Estimates from a network trained on simulations for known or invented materials (not calculations):

ML-PBEsol run on Y4GaSe3 (space group Cmmm), (110) surface finished: surface energy = 1.14 J m⁻²
ML-r2SCAN run on CaSmPt2(001) slab (space group No. 38) finished: surface energy = 0.85 J m⁻²
ML-r2SCAN run on PaSbO5 (space group Pbcm), (011) surface finished: surface energy = 1.11 J m⁻²
ML-r2SCAN run on Ca3LaAs3(201) slab (space group No. 198) finished: surface energy = 0.91 J m⁻²
ML-r2SCAN run on CaZnS2(110) slab (space group No. 87) finished: surface energy = 0.43 J m⁻²
ML-r2SCAN run on Y6Co2Rh(051) slab (space group No. 71) finished: surface energy = 1.13 J m⁻²
ML-r2SCAN run on YAg(PtO3)2(22-1) slab (space group No. 15) finished: surface energy = 1.30 J m⁻²
ML-r2SCAN+rVV10 run on Zn3Pt(210) slab (space group No. 223) finished: surface energy = 1.48 J m⁻²